crystal  method  remark  result
Si0.34375Ge0.65625/Si0.375Ge0.625 on Si0.25Ge0.75(001)  ML-HSE06 with spin–orbit coupling  this method failed a lab check  conduction-band offset (Si0.375Ge0.625 minus Si0.34375Ge0.65625) -0.04 eV
AlAsP (P fraction 0.25)/InAlP (In fraction 0.9375) interface on a (001) Al0.5Ga0.5Sb substrate  ML-HSE06 with spin–orbit coupling  this method failed a lab check  conduction-band offset (In0.9375Al0.0625P minus AlAs0.75P0.25) -0.11 eV
InGaSb (In fraction 0.125)/In0.875Al0.125As0.9375Sb0.0625 interface on a (001) GaSb substrate  ML-HSE06 with spin–orbit coupling  this method failed a lab check  conduction-band offset (In0.875Al0.125As0.9375Sb0.0625 minus In0.125Ga0.875Sb) -0.66 eV
AlAsP (P fraction 0.5)/SiGe (Ge fraction 0.90625) interface on a (001) Ge substrate  ML-HSE06 with spin–orbit coupling  this method failed a lab check  conduction-band offset (Si0.09375Ge0.90625 minus AlAs0.5P0.5) 0.28 eV
Al0.6875Ga0.3125P0.375Sb0.625/In0.625Ga0.375As on InP(001)  ML-HSE06 with spin–orbit coupling  this method failed a lab check  conduction-band offset (In0.625Ga0.375As minus Al0.6875Ga0.3125P0.375Sb0.625) -0.92 eV
AlGaN (Al fraction 0.1875)/In0.1875Al0.6875Ga0.125N interface on a (0001) AlN substrate  ML-HSE06 with spin–orbit coupling  this method failed a lab check  conduction-band offset (In0.1875Al0.6875Ga0.125N minus Al0.1875Ga0.8125N) -0.09 eV
In0.375Al0.625As/In0.6875Ga0.3125As0.75Sb0.25 on GaSb(001)  ML-HSE06 with spin–orbit coupling  this method failed a lab check  conduction-band offset (In0.6875Ga0.3125As0.75Sb0.25 minus In0.375Al0.625As) -0.65 eV
AlGaSb (Al fraction 0.125)/InAlAs (In fraction 0.3125) interface on a (110) InP substrate  ML-HSE06 with spin–orbit coupling  this method failed a lab check  conduction-band offset (In0.3125Al0.6875As minus Al0.125Ga0.875Sb) -0.03 eV
In0.125Ga0.875As0.9375P0.0625/Al0.3125Ga0.6875As0.625P0.375 interface on a (001) In0.375Ga0.625P substrate  ML-HSE06 with spin–orbit coupling  this method failed a lab check  conduction-band offset (Al0.3125Ga0.6875As0.625P0.375 minus In0.125Ga0.875As0.9375P0.0625) 0.38 eV
Ge0.875Sn0.125/In0.875Ga0.125As on InP(001)  ML-HSE06 with spin–orbit coupling  this method failed a lab check  conduction-band offset (In0.875Ga0.125As minus Ge0.875Sn0.125) -0.20 eV
In0.4375Al0.5625As0.5P0.5/GaAsP (P fraction 0.5625) interface on a (001) InP substrate  ML-HSE06 with spin–orbit coupling  this method failed a lab check  conduction-band offset (GaAs0.4375P0.5625 minus In0.4375Al0.5625As0.5P0.5) -0.26 eV
InAsP (P fraction 0.0625)/GaSb interface on a (110) InP substrate  ML-HSE06 with spin–orbit coupling  this method failed a lab check  conduction-band offset (GaSb minus InAs0.9375P0.0625) 0.78 eV
InAsP (P fraction 0.375)/ZnCdS (Zn fraction 0.3125) interface on a (001) InP substrate  ML-HSE06 with spin–orbit coupling  this method failed a lab check  conduction-band offset (Zn0.3125Cd0.6875S minus InAs0.625P0.375) 0.27 eV
AlPSb (Sb fraction 0.25)/GaAs interface on a (001) AlAs0.6875P0.3125 substrate  ML-HSE06 with spin–orbit coupling  this method failed a lab check  conduction-band offset (GaAs minus AlP0.75Sb0.25) 0.22 eV
GaAsSb (Sb fraction 0.125)/In0.3125Al0.5Ga0.1875As0.625P0.375 interface on a (001) GaAs substrate  ML-HSE06 with spin–orbit coupling  this method failed a lab check  conduction-band offset (In0.3125Al0.5Ga0.1875As0.625P0.375 minus GaAs0.875Sb0.125) 0.30 eV
AlAsSb (Sb fraction 0.4375)/Zn0.375Cd0.1875Mg0.4375Se interface on a (001) InP substrate  ML-HSE06 with spin–orbit coupling  this method failed a lab check  conduction-band offset (Zn0.375Cd0.1875Mg0.4375Se minus AlAs0.5625Sb0.4375) -0.41 eV
Hg0.125Cd0.875S0.6875Se0.25Te0.0625/In0.1875Al0.6875Ga0.125As0.375Sb0.625 interface on a (001) GaAs0.75P0.25 substrate  ML-HSE06 with spin–orbit coupling  this method failed a lab check  conduction-band offset (In0.1875Al0.6875Ga0.125As0.375Sb0.625 minus Hg0.125Cd0.875S0.6875Se0.25Te0.0625) 0.80 eV
MgZnO (Mg fraction 0.25)/AlGaN (Al fraction 0.25) interface on a (0001) GaN substrate  ML-HSE06 with spin–orbit coupling  this method failed a lab check  conduction-band offset (Al0.25Ga0.75N minus Mg0.25Zn0.75O) 0.30 eV
AlGaN (Al fraction 0.125)/Mg0.1875Cd0.1875Zn0.625O interface on a (0001) Al0.1875Ga0.8125N substrate  ML-HSE06 with spin–orbit coupling  this method failed a lab check  conduction-band offset (Mg0.1875Cd0.1875Zn0.625O minus Al0.125Ga0.875N) -0.75 eV
GaAs0.25Sb0.75/AlAs0.9375P0.0625 on In0.375Ga0.625As(001)  ML-HSE06 with spin–orbit coupling  this method failed a lab check  conduction-band offset (AlAs0.9375P0.0625 minus GaAs0.25Sb0.75) -0.18 eV
Ge/SiSn (Sn fraction 0.03125) interface on a (001) Si0.75Ge0.25 substrate  ML-HSE06 with spin–orbit coupling  this method failed a lab check  conduction-band offset (Si0.96875Sn0.03125 minus Ge) -0.49 eV
SiGe (Ge fraction 0.96875)/InGaAs (In fraction 0.0625) interface on a (001) GaAs substrate  ML-HSE06 with spin–orbit coupling  this method failed a lab check  conduction-band offset (In0.0625Ga0.9375As minus Si0.03125Ge0.96875) -0.08 eV
In0.625Ga0.375As/In0.125Ga0.875As0.625Sb0.375 on InP(001)  ML-HSE06 with spin–orbit coupling  this method failed a lab check  conduction-band offset (In0.125Ga0.875As0.625Sb0.375 minus In0.625Ga0.375As) 0.38 eV
In0.125Ga0.875As0.125Sb0.875/In0.625Al0.375As0.75Sb0.25 interface on a (001) GaSb substrate  ML-HSE06 with spin–orbit coupling  this method failed a lab check  conduction-band offset (In0.625Al0.375As0.75Sb0.25 minus In0.125Ga0.875As0.125Sb0.875) -0.16 eV